At the ML-DFT-r2SCAN level, Mg2Ni3Si-type Sm₂Rh₃Ga shows a shear modulus of 49 GPa.

According to ML-DFT-r2SCAN, Mg₂BeSe₃ (Imm2) has a shear modulus of 24 GPa.

According to ML-DFT-r2SCAN, La₂HfO₃ (Pbcn) has a shear modulus of 59 GPa.

According to ML-r2SCAN+rVV10, Rb₆Li₃Al₅C₂O₁₇ (P-1) has a shear modulus of 23 GPa.

At the ML-DFT-r2SCAN level, Mg₂Ag₃Cd (P-3m1) shows a shear modulus of 28 GPa.

At the ML-DFT-r2SCAN level, Zr2Mn12Tc21Ni9Ge19 (Im-3m) shows a shear modulus of 94 GPa.

According to ML-r2SCAN+rVV10, NbKrF₇ (P2₁/c) has a shear modulus of 7 GPa.

At the ML-r2SCAN+rVV10 level, CuCdInS3 (I-42d) shows a shear modulus of 22 GPa.

According to ML-r2SCAN+rVV10, ZnF₂·H₂O (Cmcm) has a shear modulus of 28 GPa.

According to ML-DFT-r2SCAN, Ca₃GaSn₃ (C2/m) has a shear modulus of 21 GPa.

According to ML-r2SCAN+rVV10, Ba2S3 (I4/mmm) has a shear modulus of 19 GPa.

At the ML-DFT-r2SCAN level, SrZrBe₂W₂O₁₁ (P1) shows a shear modulus of 59 GPa.

At the ML-DFT-r2SCAN level, Ni3CdB2 (P6222) shows a shear modulus of 81 GPa.

At the ML-DFT-r2SCAN level, La2Au6Co (P-3m1) shows a shear modulus of 21 GPa.

At the ML-DFT-r2SCAN level, V₃CN₂ (P6₃/mmc) shows a shear modulus of 239 GPa.

At the ML-r2SCAN+U+rVV10 level, Sr₃Ca₂O₅ (Immm) shows a shear modulus of 66 GPa.